Q: What does ML-r2SCAN+rVV10 give for amorphous 59SiO<sub>2</sub>·15.4B<sub>2</sub>O<sub>3</sub>·12.8Al<sub>2</sub>O<sub>3</sub>·12.8ZnO (remark: a learned potential made the glass)?
A: The density is 2.47 g/cm³.